Estimates for ideal, clean interfaces

tetragonal WSi2(001) covered by B2 YAg(111)
functional: ML-r2SCAN+rVV10
work of separation: 2.8 J/m²

rhombohedral RbHoS2(10-14) covered by orthorhombic YCuS2(100)
functional: ML-r2SCAN+rVV10
work of separation: 0.6 J/m²

rhombohedral NaNO3(10-14) covered by orthorhombic GeF2(100)
functional: ML-r2SCAN+rVV10
work of separation: 0.3 J/m²

Pmmn RuB2(001) on Fm-3m NiSi2(110)
functional: ML-r2SCAN+rVV10
work of separation: 3.1 J/m²